Machine-learning estimates, not calculations

| Crystal | Method | Remark | Ideal work of separation [J m⁻²] |
|---|---|---|---|
| cubic Ni(100)/cubic PtP2(110) stack | ML-r2SCAN+rVV10 | this method failed a lab check: work of separation | 3.8 |
| tetragonal CuGaS2(110)/rhombohedral CaPtF6(01-12) stack | ML-r2SCAN+rVV10 | - | 0.52 |
| hexagonal Ti(10-11)/cubic LaN(100) stack | ML-r2SCAN+rVV10 | this method failed a lab check: work of separation | 2.42 |
| hexagonal Os(0001)/cubic Ba2MgWO6(111) stack | ML-r2SCAN+rVV10 | this method failed a lab check: work of separation | 1.47 |
| tetragonal CoPt(100)/tetragonal Fe2B(211) stack | ML-r2SCAN+rVV10 | - | 4.23 |
| cubic Mo3Si(110)/monoclinic HfS3(001) stack | ML-r2SCAN+rVV10 | this method failed a lab check: work of separation | 2.93 |
| Fe(110) in contact with NaCl(001) | ML-r2SCAN+rVV10 | this method failed a lab check: a work of adhesion's change between two substrates | 0.48 |
| cubic Pt(111)/orthorhombic LaRh(010) stack | ML-r2SCAN+rVV10 | - | 3.42 |
| hexagonal Tb(0001)/orthorhombic BaPd(111) stack | ML-r2SCAN+rVV10 | - | 1.71 |
| P63/mmc Ti(10-10) on P4/nmm BiOCl(001) | ML-r2SCAN+rVV10 | this method failed a lab check: work of separation | 1.76 |
| orthorhombic NiGe(001)/hexagonal Nb3Se4(10-10) stack | ML-r2SCAN+rVV10 | - | 1.53 |
| orthorhombic Cu2SnTe3(010)/cubic PtAs2(100) stack | ML-r2SCAN+rVV10 | this method failed a lab check: work of separation | 0.92 |
| orthorhombic Pd3B(001)/monoclinic MoO2(10-1) stack | ML-r2SCAN+rVV10 | - | 1.28 |
| rhombohedral Y2C(0001)/orthorhombic BaAg2(112) stack | ML-r2SCAN+rVV10 | - | 1.61 |
| cubic YbHg(111)/cubic SrCl2(111) stack | ML-r2SCAN+rVV10 | this method failed a lab check: work of separation | 0.42 |
| tetragonal Nb5Se4(100)/trigonal La2O3(0001) stack | ML-r2SCAN+rVV10 | this method failed a lab check: work of separation | 0.76 |
| Pm-3m TiRu(110) on Immm Nb3B4(001) | ML-r2SCAN+rVV10 | - | 4.46 |
| cubic LaPt2(110)/cubic AlP(110) stack | ML-r2SCAN+rVV10 | this method failed a lab check: work of separation | 2.04 |
| tetragonal MoO2(100)/hexagonal Nb4AlC3(0001) stack | ML-r2SCAN+rVV10 | - | 3.59 |
| Cmcm NiB(110) on Pnma PtSi(101) | ML-r2SCAN+rVV10 | - | 2.74 |
| cubic Co(100)/monoclinic Zn2V2O7(021) stack | ML-r2SCAN+rVV10 | this method failed a lab check: work of separation | 1.27 |
| orthorhombic Cu2SnTe3(101)/rhombohedral BiI3(0001) stack | ML-r2SCAN+rVV10 | this method failed a lab check: work of separation | 0.28 |
| hexagonal V2GaC(0001)/cubic PrB6(111) stack | ML-r2SCAN+rVV10 | - | 4.02 |
| Tl(0001) in contact with TiB(101) | ML-r2SCAN+rVV10 | this method has passed no lab check, and failed one on pairs that react | 1.77 |